Machine-learning estimates, not calculations

- hexagonal Tb(10-11) deposited on rhombohedral Ti5Al2C3(0001): ML-r2SCAN+rVV10 work of separation per unit area 2.8 J/m2
- P-6m2 ZrTe(10-10) on Im-3m Ir3Ge7(110): ML-r2SCAN+rVV10 work of separation per unit area 1 J/m2